Machine-learning estimates, not calculations

ML-r2SCAN+rVV10 gives MoGe2 (001) [Pnma] on a SiC (110) [F-43m] substrate (remark: this method failed a lab check: work of separation) an ideal work of separation (W_sep) of 3.08 J/m².
ML-r2SCAN+rVV10 gives Pb (111) [Fm-3m] on a Ba2Nb5O9 (001) [P4/mmm] substrate an ideal work of separation (W_sep) of 0.86 J/m².
ML-r2SCAN+rVV10 gives Pnma Ir2Si(010) on Fm-3m GeTe(110) (remark: this method failed a lab check: work of separation) an ideal work of separation (W_sep) of 2.05 J/m².
ML-r2SCAN+rVV10 predicts that HoHg (110) [Pm-3m] on a Zn (10-10) [P6_3/mmc] substrate has an ideal work of separation (W_sep) of 1.92 J/m².
ML-r2SCAN+rVV10 predicts that MgO (100) [Fm-3m] on a BiCuS2 (001) [Pnma] substrate has an ideal work of separation (W_sep) of 0.45 J/m².
ML-r2SCAN+rVV10 predicts that NiAl (110) [Pm-3m] on a BaHI (001) [P4/nmm] substrate (remark: this method failed a lab check: work of separation) has an ideal work of separation (W_sep) of 0.26 J/m².
ML-r2SCAN+rVV10 gives LaSe (100) [Fm-3m] on a Rh2S3 (100) [Pbcn] substrate (remark: this method failed a lab check: work of separation) an ideal work of separation (W_sep) of 2.28 J/m².
ML-r2SCAN+rVV10 gives InGaO3 (10-10) [P6_3/mmc] on a NaYS2 (0001) [R-3m] substrate an ideal work of separation (W_sep) of 0.67 J/m².
ML-r2SCAN+rVV10 gives IrGe4 (10-11) [P3_121] on a BaTiO3 (010) [Amm2] substrate (remark: this method failed a lab check: work of separation) an ideal work of separation (W_sep) of 0.81 J/m².
ML-r2SCAN+rVV10 predicts that Fm-3m Ir(111) on P41212 SiO2(101) (remark: this method failed a lab check: work of separation) has an ideal work of separation (W_sep) of 2.22 J/m².
ML-r2SCAN+rVV10 predicts that HfSi (110) [Pnma] on a RbLaSe2 (10-14) [R-3m] substrate (remark: this method failed a lab check: work of separation) has an ideal work of separation (W_sep) of 0.88 J/m².
ML-r2SCAN+rVV10 predicts that P-6m2 WN(10-10) on Fm-3m NaBr(110) (remark: this method failed a lab check: work of separation) has an ideal work of separation (W_sep) of 0.29 J/m².
ML-r2SCAN+rVV10 predicts that Ba2ZnSb2 (010) [Ibam] on a SrMg2N2 (10-11) [P-3m1] substrate has an ideal work of separation (W_sep) of 0.5 J/m².
ML-r2SCAN+rVV10 predicts that Pm-3m LaPd3(111) on P-6m2 GaSe(0001) (remark: this method failed a lab check: work of separation) has an ideal work of separation (W_sep) of 0.72 J/m².
ML-r2SCAN+rVV10 gives Pr (0001) [P6_3/mmc] on a Co2AlSi2 (0001) [P-3m1] substrate an ideal work of separation (W_sep) of 3.73 J/m².
ML-r2SCAN+rVV10 gives Bi2OS2 (001) [P4/nmm] on a BaSrTi2O6 (110) [I4mm] [perovskite (100)] substrate an ideal work of separation (W_sep) of 1.23 J/m².
ML-r2SCAN+rVV10 gives Cmcm BaCu4S3(010) on F-43m ZnS(111)A an ideal work of separation (W_sep) of 0.56 J/m².
ML-r2SCAN+rVV10 gives W2B (001) [I4/mcm] on a CoB (210) [Pnma] substrate an ideal work of separation (W_sep) of 5.66 J/m².
ML-r2SCAN+rVV10 gives Nb2B3 (010) [Cmcm] on a HfO2 (100) [Pca2_1] substrate (remark: this method failed a lab check: work of separation) an ideal work of separation (W_sep) of 2.32 J/m².
ML-r2SCAN+rVV10 gives Immm Ti3B4(001) on P63/mmc AuSn(0001) an ideal work of separation (W_sep) of 3.13 J/m².
ML-r2SCAN+rVV10 gives Cmcm ZrGe2(021) on Fm-3m HgPo(110) an ideal work of separation (W_sep) of 1.31 J/m².
ML-r2SCAN+rVV10 gives Pd (100) [Fm-3m] on a Bi4Si3O12 (100) [I-43d] substrate (remark: this method failed a lab check: work of separation) an ideal work of separation (W_sep) of 1.34 J/m².
ML-r2SCAN+rVV10 predicts that Ti (0001) [P6_3/mmc] on a CsPbCl3 (100) [Pm-3m] substrate (remark: this method failed a lab check: work of separation) has an ideal work of separation (W_sep) of 2.14 J/m².
ML-r2SCAN+rVV10 predicts that In (001) [I4/mmm] on a Bi2O2Se (112) [I4/mmm] substrate (remark: this method failed a lab check: work of separation) has an ideal work of separation (W_sep) of 0.8 J/m².
ML-r2SCAN+rVV10 predicts that a CuZn (110) coating on PbF2 (111) (remark: this method failed a lab check: a work of adhesion's change between two substrates) has a separation work of 0.57 J/m².
ML-r2SCAN+rVV10 gives I4/mmm NbPd3(001) on P31c Si3N4(10-10) (remark: this method failed a lab check: work of separation) an ideal work of separation (W_sep) of 3.09 J/m².
ML-r2SCAN+rVV10 predicts that P63/mmc Cr2AlC(0001) on Im-3m Li(100) has an ideal work of separation (W_sep) of 2.22 J/m².
ML-r2SCAN+rVV10 gives I4/mmm Pt2Si(101) on Pnma PbBr2(001) (remark: this method failed a lab check: work of separation) an ideal work of separation (W_sep) of 0.65 J/m².
ML-r2SCAN+rVV10 predicts that Pm-3m NbIr3(110) on P63/mmc CuScO2(11-22) (remark: this method failed a lab check: work of separation) has an ideal work of separation (W_sep) of 2.74 J/m².
ML-r2SCAN+rVV10 predicts that P63/mmc Ta3AlC2(0001) on Fm-3m K2Se(110) (remark: this method failed a lab check: work of separation) has an ideal work of separation (W_sep) of 1.19 J/m².
ML-r2SCAN+rVV10 gives P-62m Pd2Ge(11-21) on I-42d CuInTe2(110) (remark: this method failed a lab check: work of separation) an ideal work of separation (W_sep) of 1.21 J/m².
ML-r2SCAN+rVV10 predicts that Pm-3m Pd3Sn(100) on P4mm BaTiO3(100) (remark: this method failed a lab check: work of separation) has an ideal work of separation (W_sep) of 1.91 J/m².